| Formula | Space group | Method | Result |
|---|---|---|---|
| RaB2O4 | R3c | ML-r²SCAN | shear modulus 15 GPa |
| ZnAsO2 | #2 | ML-r²SCAN, quasi-harmonic to first order | r²SCAN orientation-averaged coefficient of linear thermal expansion at 300 K 10 10⁻⁶/K |